Machine-learning estimates, not calculations

Within estimated HSE06, substitutional Y on the In sublattice beside a Sr atom occupying an In site in InGaZnO4 (P2/m) (an ordered alloy) is found to have a charge-conserving binding energy for Sr_In(-1) + Y_In(0) → Sr_In–Y_In(-1) of 0.04 eV.